ML-r²SCAN+rVV10 on a learned potential's paths gives Sb diffusion via vacancies in SbAs7S6 [No. 6] (ion charge: 2, path: the easiest) an E_mig of 1.11 eV.

ML-HSE06 on a learned potential's paths predicts that O diffusion via vacancies in HfZn8Ge4S3O24 [No. 161] (ion charge: -2, path: the easiest) has an E_mig of 0.78 eV.